Approximate values: calculated results with some random noise added.

Density functional theory with approximate DFT-HSE06 puts the E_mig for 3D diffusion for Al diffusing interstitially in bixbyite yttrium oxide (charge state +3) at about 1.8 eV.
Here the migration barrier Em in the [0 0 1] direction for P diffusing interstitially in rutile tin dioxide (charge state +3) (remark: At the lowest form or the saddle a carrier is only weakly bound, and spreads over much of the supercell) is given by approximate DFT-r2SCAN as 2.1 eV.
For a system consisting of Al migration by the vacancy mechanism in NiSi2 (Fm-3m, fluorite-type, on Ni's site, paired with a vacancy of Ni) (remark: In r2SCAN the search met a form with two or more host atoms on other elements' sites, 3.2 eV under the path's top), the approximate DFT-r2SCAN E_mig for 3D diffusion is 3.56 eV.
At the approximate DFT-r2SCAN level, the E_mig for 3D diffusion for vacancy-mediated vanadium diffusion on the W sublattice in bcc tungsten is 1.82 eV.
With the approximate DFT-r2SCAN functional, the migration barrier Em in the [1 1̄ 0] direction for In migration by the vacancy mechanism in GeO2 (P42/mnm, rutile, on Ge's site, paired with a vacancy of Ge, charge -5) (remark: The guest and the vacancy have formal charges of one sign, so they may repel, and be kept together only by the definition) works out to about 2.61 eV.
Checked the approximate DFT-r2SCAN E_mig for 3D diffusion for N diffusing interstitially in cuprite cuprous oxide (charge state +1, unpaired electrons: 2) and got about 1.1 eV.
The approximate DFT-HSE06 value of the migration barrier within the (0 0 1) plane for Pt diffusing interstitially in bulk 2H-tungsten diselenide (charge state 0) is about 1.5 eV.
The value we adopt for the approximate DFT-r2SCAN migration barrier within the (0 0 1) plane of diffusion of the Fe_La-V_La complex in hexagonal lanthanum oxide (charge state -3, unpaired electrons: 5) is about 1.51 eV.
